Estimated by a model fitted to DFT

With ML-predicted r2SCAN+rVV10, we obtain for a film of holmium monosulfide (100) on silver tetrafluoroaurate (100) (remark: this method failed a lab check: work of separation) a work of interfacial separation of 3.58 J/m2.
With ML-predicted r2SCAN+rVV10, we obtain for a film of scandium monogermanide (010) on perovskite calcium stannate (001) (remark: this method failed a lab check: work of separation) a work of interfacial separation of 2.56 J/m2.
With ML-predicted r2SCAN+rVV10, we obtain for a film of Pd₁₆S₇ (110) on cubic gallium nitride (110) (remark: this method failed a lab check: work of separation) a work of interfacial separation of 1.99 J/m2.
With ML-predicted r2SCAN+rVV10, we obtain for a film of MgCu₂ (100) on lithium (100) a work of interfacial separation of 2.03 J/m2.